ML-r²SCAN predicts that BaAlCuMg2 [P4/nmm, tetragonal] has a ΔH_f of -0.07 eV/atom. ML-r²SCAN predicts that La2PdPt3 [Cm, monoclinic] has a plasma frequency of 2.83 eV. ML-r²SCAN predicts that melt-quenched amorphous Fe83Hf14Al3 (remark: a learned potential made the glass) has an E_form of 0.04 eV/atom. ML-HSE predicts that Ga4AsP3 [Pmn2_1, orthorhombic] has an estimated energy gap of 2.06 eV.